crystal & symmetry & theory & surface energy [J/m²] \\
\hline
BaCd$_{2}$Sb$_{2}$ (100) & Pnma, no. 62 & ML-r2SCAN+rVV10 & 0.62 \\